Machine-learning estimates, not calculations

film of beryllium aluminate (100) on SrMg2As2(10-11) by ML-predicted r²SCAN+rVV10 → W_sep 1.69 J/m^2
film of ferroelectric orthorhombic hafnium oxide (100) on potassium iodide (100) by ML-predicted r²SCAN+rVV10 → W_sep 0.51 J/m^2
film of hexagonal lanthanum(0001) on ThRh3(111) by ML-predicted r²SCAN+rVV10 → W_sep 3.21 J/m^2
film of iron monostannide (0001) on aluminum(111) by ML-predicted r²SCAN+rVV10 → W_sep 2.75 J/m^2
film of cubic lanthanum(111) on rhenium(0001) by ML-predicted r²SCAN+rVV10 → W_sep 3.38 J/m^2
film of CsS(010) on Ba5Ta4O15(0001) by ML-predicted r²SCAN+rVV10 → W_sep 0.34 J/m^2
film of praseodymium(0001) on trigonal silica(10-10) by ML-predicted r²SCAN+rVV10 (remark: this method failed a lab check: work of separation) → W_sep 3.07 J/m^2
Fm-3m Cu(111) on Fm-3m RbF(100) by ML-predicted r²SCAN+rVV10 (remark: this method failed a lab check: work of separation) → W_sep 0.32 J/m^2
Cmcm HfSi2(010) on F-43m InP(100) by ML-predicted r²SCAN+rVV10 (remark: this method failed a lab check: work of separation) → W_sep 2.41 J/m^2
interface between thallium(0001) and titanium carbide (110) by ML-predicted r²SCAN+rVV10 (remark: this method has passed no lab check, and failed one on pairs that react) → W_sep 1.78 J/m^2
F-43m AlAs(110) on Pna21 ZnGeN2(010) by ML-predicted r²SCAN+rVV10 → W_sep 1.66 J/m^2
film of molybdenum disilicide (001) on sodium chloride (100) by ML-predicted r²SCAN+rVV10 (remark: this method failed a lab check: work of separation) → W_sep 0.36 J/m^2
film of hexagonal lanthanum(0001) on Hf5Ge3(10-10) by ML-predicted r²SCAN+rVV10 → W_sep 2.62 J/m^2
Pm-3m FeNi3(111) on P-3m1 SnSe2(0001) by ML-predicted r²SCAN+rVV10 (remark: this method failed a lab check: work of separation) → W_sep 2.3 J/m^2
film of LaMg(100) on Cu6Sn5(001) by ML-predicted r²SCAN+rVV10 → W_sep 2.43 J/m^2
P-3m1 PtSe2(0001) on Pbca ZnSb(001) by ML-predicted r²SCAN+rVV10 (remark: this method failed a lab check: work of separation) → W_sep 0.32 J/m^2
interface between tungsten(110) and strontium orthotitanate (001) by ML-predicted r²SCAN+rVV10 (remark: this method failed a lab check: a work of adhesion's change between two substrates) → W_sep 1.44 J/m^2
film of Y5Si3(0001) on BaMg2Bi2(0001) by ML-predicted r²SCAN+rVV10 (remark: this method failed a lab check: work of separation) → W_sep 2.16 J/m^2
P4/nmm Ta2Se(001) on C2/m Ta2Te3(20-1) by ML-predicted r²SCAN+rVV10 → W_sep 0.35 J/m^2
I4/mmm ZrAl3(001) on R-3m B6P(10-11) by ML-predicted r²SCAN+rVV10 (remark: this method failed a lab check: work of separation) → W_sep 2.74 J/m^2
Fm-3m TaN(100) on P213 RuGe(100) by ML-predicted r²SCAN+rVV10 (remark: this method failed a lab check: work of separation) → W_sep 3.02 J/m^2
interface between AgMg(110) and sodium oxide (111) by ML-predicted r²SCAN+rVV10 (remark: this method failed a lab check: a work of adhesion's change between two substrates) → W_sep 0.66 J/m^2
film of LaPb3(100) on ruthenium aluminide (100) by ML-predicted r²SCAN+rVV10 → W_sep 3.56 J/m^2
film of palladium(100) on Zr3O(10-11) by ML-predicted r²SCAN+rVV10 → W_sep 4.73 J/m^2
P-3m1 Zr5Te6(10-10) on P63/mmc Zn(0001) by ML-predicted r²SCAN+rVV10 → W_sep 0.72 J/m^2
film of zirconium dodecaboride (100) on bismuth iridate (100) by ML-predicted r²SCAN+rVV10 → W_sep 2.71 J/m^2
P6222 NbSi2(10-10) on Im-3m Nb(110) by ML-predicted r²SCAN+rVV10 → W_sep 4.97 J/m^2
interface between lead(001) and SrO-terminated strontium titanate (001) by ML-predicted r²SCAN+rVV10 (remark: this method failed a lab check: a work of adhesion's change between two substrates) → W_sep 0.4 J/m^2
film of MgSe2(110) on Li2AgSb(110) by ML-predicted r²SCAN+rVV10 → W_sep 1.28 J/m^2
film of ditantalum silicide (211) on Ta2AlC(0001) by ML-predicted r²SCAN+rVV10 → W_sep 5.24 J/m^2
film of HoHg(100) on lead chlorofluoride (001) by ML-predicted r²SCAN+rVV10 (remark: this method failed a lab check: work of separation) → W_sep 1.64 J/m^2
film of iron(110) on CoGa(110) by ML-predicted r²SCAN+rVV10 → W_sep 4.71 J/m^2